Properties predicted by machine learning for possibly hypothetical materials

When Ti3V3Br4Cl8 (space group P21/c) is calculated with ML-hybrid DFT (HSE06), the predicted bandgap is 2.25 eV. We ran ML-hybrid DFT (HSE06) on tetragonal SnZrMnO<sub>6</sub> (space group P4<sub>2</sub>nm) and found that its predicted bandgap is 2.75 eV. When monoclinic RbC<sub>4</sub>O<sub>3</sub>N<sub>2</sub>H<sub>4</sub>Br (space group P2<sub>1</sub>/c) is calculated with ML-hybrid DFT (HSE06), the predicted bandgap is 4.31 eV. When rhombohedral ScLi<sub>2</sub>RbBr<sub>6</sub> (space group R-3) is calculated with ML-hybrid DFT (HSE06), the predicted bandgap is 4.72 eV. When orthorhombic PtInSr<sub>3</sub>Si<sub>2</sub> (space group Imm2) is calculated with ML-hybrid DFT (HSE06), the predicted bandgap is 0.00 eV. We ran ML-hybrid DFT (HSE06) on Rb2SbB3O8 (space group P21/c) and found that its predicted bandgap is 5.52 eV. We ran ML-G0W0 with spin-orbit coupling on tetragonal Tl<sub>8</sub>NdLiSe<sub>2</sub>Cl<sub>8</sub> (space group I-42d) (remark: 4f levels left out) and found that its predicted bandgap is 2.91 eV. We ran ML-hybrid DFT (HSE06) on orthorhombic RhCu<sub>2</sub>S<sub>4</sub> (space group Imma) and found that its predicted bandgap is 0.00 eV. When monoclinic CdSc<sub>4</sub>ErCsTe<sub>9</sub> (space group P2<sub>1</sub>/m) is calculated with ML-hybrid DFT (HSE06) (remark: 4f levels left out), the predicted bandgap is 1.16 eV. When triclinic ScLaSr<sub>2</sub>O<sub>5</sub> (space group P1) is calculated with ML-hybrid DFT (HSE06), the predicted bandgap is 5.00 eV. When NbFe3P2 (space group Pmc21) is calculated with ML-hybrid DFT (HSE06), the predicted bandgap is 0.00 eV. When orthorhombic La<sub>3</sub>SbTe<sub>2</sub> (space group Cmmm) is calculated with ML-hybrid DFT (HSE06), the predicted bandgap is 0.00 eV.